Estimates, from a fitted model

For each compound: ML-estimated volume per atom [Å^3]; ML-estimated Debye temperature [K]; ML-estimated coefficient of linear thermal expansion [10⁻⁶ K⁻¹]; ML-estimated modulus of compression [gigapascals]
GeI3K (Pm-3m, No. 221) = 40.7, 134, 29.1, 15.1
HoIn2 = 25.0, 211, 16.7, 64
BaNaV3H3N3O6 = 12.44, 364, 13.5, 48.2
AsIrPt = 15.33, 284, 8.3, 242
PAuO4 (I41/amd, No. 141) = 13.87, 234, 16.6, 29.4
Zn4SbAsO = 18.41, 245, 14.4, 67
K3P11H9In3 = 19.12, 236, 23.0, 17.0
SBr2Cl4O2 = 26.0, 132, 34.4, 7.6
Cs2VS5N (P21/c, No. 14) = 28.1, 164, 28.4, 16.1
SnH5CI3Br2 = 24.2, 127, 30.5, 9.7
As2SbO2F14 = 15.11, 196, 26.2, 11.0
CaTa2.1Nb1.9O11 = 12.91, 409, 4.9, 155
SmNiSb = 21.8, 301, 12.7, 89
CsIn3CoBr12 = 33.3, 121, 26.3, 12.6
GaVS2 = 17.70, 317, 11.8, 62
Sn4BPt6 = 17.29, 218, 11.4, 162
MnCuCO3F2 = 11.26, 377, 12.4, 66
CsPb2O3 = 23.1, 143, 23.2, 26.0
H16In2O2Sb2Se7Si4 = 17.62, 181, 20.7, 13.4
EuAsPd = 21.8, 218, 15.3, 72
Ho2Zn6Al3 = 17.87, 358, 15.4, 84
SiCa2H6C4P2F6 = 12.31, 328, 21.1, 24.8
HgH2NO2F2 = 11.56, 185, 27.4, 24.3
Y3FeIrSe8 = 22.6, 228, 12.0, 65
InAg2As3Se9 = 25.0, 174, 15.0, 28.8
SmMnSe2BrO6 = 16.28, 272, 14.9, 51
Ag3Sn5As6 (I-43m, No. 217) = 23.6, 200, 15.5, 58
Ba2CoISe2 = 32.1, 173, 16.9, 31.9
Sn4Ni (I41/acd, No. 142) = 22.3, 234, 16.8, 75
N10Cu7I = 14.26, 261, 18.8, 45.9
SmAgGe = 21.2, 306, 13.6, 89
LiSr0.7Mg0.3GaF6 = 12.45, 386, 16.5, 59